Neural-network predictions for real and hypothetical materials

BeSb₂ (I4₁22), (100) facet
functional: ML-r²SCAN
surface energy σ: 0.37 J/m²

lanthanum scandate/lead metastannate heterojunction, (001) orientation, at the in-plane lattice constant of LSAT
functional: an ML model of a dielectric-dependent hybrid + spin-orbit coupling
remark: this method failed a lab check
VBM of LaScO₃ relative to PbSnO₃: -0.46 eV

Ba₃Cd₃Ga₂NiIr₁₀ (Cm), neutral vacant Cd site, Cd-rich
functional: ML-r²SCAN
defect formation energy: 1.48 eV

Sc₃Ag₆SbW₂S₁₆ (P2₁2₁2₁)
functional: ML-HSE06
predicted energy gap: 1.55 eV

Li₆Bi₇Te₁₄ (P2/m)
functional: ML-r2SCAN+rVV10
incompressibility: 34.0 GPa

niobium diarsenide (10-1)/BaMg₂Bi₂(0001) junction
functional: ML-r2SCAN+rVV10
remark: this method failed a lab check
work of interfacial separation: 0.78 J/m²

film of trigonal germanium dioxide (10-10) on rhombohedral barium titanate (11-20)
functional: ML-r2SCAN+rVV10 with HSE06 band edges
VBM of GeO₂ relative to BaTiO₃: -1.42 eV

Tb₀.₆Zr₀.₄O₁.₇/4H-SiC interface
functional: ML-r2SCAN with hybrid band edges
remark: a learned potential made the glass; this method failed a lab check; 4f levels left out
electron injection barrier: 0.18 eV

amorphous Fe58Ga19Zr23
functional: ML-r²SCAN
remark: a learned potential made the glass
material density: 7.37 g/cm3

film of SrMg₂As₂(0001) on RuGe(100)
functional: ML-r2SCAN+rVV10 with HSE06 band edges
VBM of SrMg₂As₂ relative to RuGe: -0.53 eV

SnS (tin(II) sulfide) (Pnma), (011) facet, from the bulk band edges
functional: ML-r2SCAN+rVV10
ionization potential: 4.79 eV

Sr₂NiTaO₆ (I4/m)
functional: ML-r2SCAN+U
incompressibility: 158 GPa

La4WAu2O12 (P-1)
functional: ML-r²SCAN
clamped-ion permittivity ε∞ computed with the r2SCAN functional: 5.06

chromium(110)/single-layer hafnium disulfide
functional: ML-r2SCAN+rVV10 with HSE06 band edges
remark: this method failed a lab check
n-type Schottky barrier: 0.49 eV

TaPdPt (Ama2)
functional: ML-r²SCAN
incompressibility: 249 GPa

Ba₈AgAu₄ (C2/m), (101) facet
functional: ML-r²SCAN
vacuum work function: 2.41 eV

Sr₃Ga₂As₂Te₂ (R-3m)
functional: ML-r2SCAN+rVV10
E_f: -1.28 eV/atom

amorphous La57In35Si8 oxide
functional: ML-HSE06
remark: a learned potential made the glass
predicted Eg (with band tails): 4.30 eV

Li2ZrTeO6 (R3), neutral O vacancy, O-rich
functional: ML-HSE06
defect formation energy: 3.06 eV

Rb₁₂Cr₇Ag₄MoO₃₂ (P1)
functional: ML-r²SCAN
mh*: 15.8 mₑ

Si₃P₄ (P6₃/m), P-on-Si antisite defect
functional: ML-HSE06
remark: further charges may be stable
charge-state transition level (+/0) referenced to the VBM: 1.22 eV

Y₃SbP₂ (P-3m1)
functional: ML-r2SCAN+rVV10
shear modulus μ: 54 GPa

amorphous SiO2/HfO2 with an oxide layer of 50% Sm and 50% Y
functional: ML-r²SCAN
remark: a learned potential made the glass; this method failed a lab check; the HfO2 is largely crystalline
threshold voltage shift ΔVth: -0.453 V

amorphous gallium-germanium-silicon-tellurium (6 at.% Ga, 15 at.% Ge, 10 at.% Si and 69 at.% Te)
functional: ML-HSE06
remark: a learned potential made the glass
predicted bandgap energy with band tails omitted: 1.37 eV

Cs₅Sb₄As₅ (P1)
functional: ML-r2SCAN and r2SCAN+rVV10
ε∞: 6.16

HfO₂ (hafnium dioxide) (P3₁21), Hf interstitial, in the growth that favours it most
functional: ML-r2SCAN with HSE06 band edges
remark: further charges may be stable
formation energy (EF = Eg/2): 0.28 eV

Bi₂NiFeO₆ (R3)
functional: ML-r2SCAN+U
predicted energy gap: 0.18 eV

K₀.₅Ag₀.₅Nb₀.₇₅Sb₀.₂₅O₃/La₀.₅Y₀.₅Ga₀.₂₅Sc₀.₇₅O₃ heterojunction, (001) orientation, at the in-plane lattice constant of PbHfO₃
functional: an ML model of a dielectric-dependent hybrid + spin-orbit coupling
remark: this method failed a lab check
CBM of La₀.₅Y₀.₅Ga₀.₂₅Sc₀.₇₅O₃ relative to K₀.₅Ag₀.₅Nb₀.₇₅Sb₀.₂₅O₃: 3.09 eV

Y8Ni21Rh3C7N (Imm2), (010) surface
functional: ML-r²SCAN
surface energy σ: 1.82 J/m²

Nb₃Ir on an AlGaN₂(0001) substrate
functional: ML-r²SCAN
interfacial energy σ: 1.06 J/m²

MoNi₄ on a 4H-SiC(0001) substrate
functional: ML-r²SCAN
interfacial energy σ: 1.20 J/m²

Ag alloyed with In (T = 700 K)
functional: ML-r²SCAN
segregation free energy at grain boundaries (ΔF_seg): -0.12 eV